# Surrogate-model predictions for possibly hypothetical materials (not simulated directly)

Within an ML model of a dielectric-dependent hybrid+SOC, β-Al0.5Ga1.5O3/β-AlIn0.5Ga0.5O3 on β-Ga2O3(010) (remark: this method failed a lab check) is found to have a hole barrier from the first layer into the second of 0.12 eV. an Al4O3(010) slab (Pmc2_1, orthorhombic) was studied in ML-r2SCAN, where its surface energy equals 0.89 J/m².